According to ML-r2SCAN with HSE06's shift, Pb-Nb-W-O glass (cation ratio Pb:Nb:W = 42:39:19) (remark: a learned potential made the glass; this method failed a lab check) has a predicted Tauc gap of 3.9 eV.

At the ML-r2SCAN+rVV10 level, the Zr2TiSe6 homobilayer (remark: this method failed a lab check) shows a work of separation of 0.30 J/m².

At the ML-r2SCAN+rVV10 level, tetragonal PrOI (P4/nmm) shows a mean electron effective mass of 1.2 m_e.

According to ML-PBEsol, the (11-23) face of rhombohedral Ti3O (R-3c) has a surface energy of 2.2 J/m2.

At the ML-r2SCAN+rVV10 level, triclinic Hf2S5 (P-1) (absolute temperature 300 K) shows an isotopically pure lattice thermal conductivity of 8 W/(m K).

At the ML-r2SCAN+rVV10 level, the In2S5 homobilayer (remark: this method failed a lab check) shows a work of separation of 0.38 J/m².

According to ML-r²SCAN, monoclinic CaAl2F8 (C2/c) has a mean electron effective mass of 0.6 m_e.

According to ML-r²SCAN, a crystalline Tc3Pt/amorphous Al2O3 gate stack (remark: a learned potential made the glass; this method failed a lab check) has an effective work function of 4.7 eV.

At the ML-r²SCAN level, tetragonal RbKCdO2 (I4mm) shows an electronic permittivity by r2SCAN of 3.1.

According to ML-HSE06+SOC, the interface of MgS1−xSex (x = 0.0625) with InxAl1−xAs (x = 0.3125), pseudomorphic on In0.25Al0.75As(001) (remark: this method failed a lab check) has a hole barrier from the first layer into the second of -2.1 eV.

At the ML-r2SCAN+U level, tetragonal MgTi2O4 (P41) shows a hole mass of 11 m_e.

At the ML-HSE06 on a learned potential's paths level, V_As migration in triclinic As16S17 (P1) (ion charge: 3, path: the easiest) shows a migration barrier of 0.9 eV.

At the ML-r2SCAN+rVV10 level, monoclinic C15H18BF2NO (C2) shows a mean electron effective mass of 6 m_e.

At the ML-r2SCAN with HSE06 band edges level, diamond(110) contacted by NbIr3 (remark: this method failed a lab check) shows an electron barrier of 4.3 eV.

At the ML-r2SCAN+rVV10 level, CeO2(110) (Fm-3m)/Ta(110) (Im-3m) (remark: this method failed a lab check) shows a work of separation of 3.1 J/m².

At the ML-HSE06 level, Lu2In2GaFe3O12 (P-1) shows a static dielectric constant of 20.

According to an ML model of the study of adsorption in HSE06+D4 (starting from r2SCAN's structures), the (0 0 1) face of tetragonal Li2NiPd2 (I4/mmm) has an adsorption energy of CO by HSE06+D4 of -1.5 eV.

According to ML-HSE06, Er2PbO (P4/nmm) (remark: 4f levels left out) has a predicted band gap of 0.0 eV.

At the ML-r²SCAN level, a neutral yttrium-site vacancy in tetragonal Y4ScRu5 (P4/mmm) (yttrium chemical potential at its upper limit) shows a formation energy of 4.0 eV.

At the ML-r²SCAN level, Si-Y-Zr-O glass (cation ratio Si:Y:Zr = 61:34:5) (remark: a learned potential made the glass) shows a static dielectric constant of 9.

At the ML-r2SCAN+rVV10 with HSE06 band edges level, the NiAl(110)–sinoite-structured Si2N2O(110) interface shows an electron barrier of 4.0 eV.

According to ML-HSE06+SOC, the interface of InxGa1−xAs (x = 0.5625) with InxGa1−xAs (x = 0.625), pseudomorphic on InP(001) (remark: this method failed a lab check) has a hole barrier from the first layer into the second of 0.0 eV.

According to ML-r2SCAN+rVV10, PbInS2I (P21/m) has a mean electron effective mass of 0.5 m_e.

According to ML-r2SCANh, monoclinic LiTiOF3 (Pc) (remark: without LO-TO splitting) has a highest zone-center phonon frequency of 847 cm-1.

According to ML-HSE06+SOC, the interface of HgxCd1−xS (x = 0.0625) with In0.125Al0.1875Ga0.6875As, pseudomorphic on ZnSe(001) (remark: this method failed a lab check) has an electron barrier from the first layer into the second of 0.7 eV.

According to ML-r2SCAN+rVV10 with HSE06 band edges, the InVO4(010) (Cmcm)/BeO(11-20) (P63mc) heterojunction has a valence offset (film less substrate) of -0.8 eV.

According to ML-r2SCAN with HSE06 band edges, Ta5As4 on Si(001), with segregated In (remark: this method failed a lab check) has an electron barrier of 0.6 eV.

According to ML-r²SCAN, LiYSeS (R3m) has a hole mass of 0.9 m_e.

At the ML-HSE06 level, cubic Rb2RuN (P-43n) shows a predicted band gap of 0.0 eV.

According to ML-r2SCAN+D3, the (0 0 1) face of orthorhombic (PO)(BF4) (P212121) has a surface energy of 0.1 J/m2.

At the ML-r²SCAN level, Mo in dilute solid solution in Al shows a heat of solution from its element of -0.9 eV.

At the ML-r2SCAN with HSE06 band edges level, GaN(10-10) contacted by TiNi (remark: this method failed a lab check) shows an electron barrier of 0.6 eV.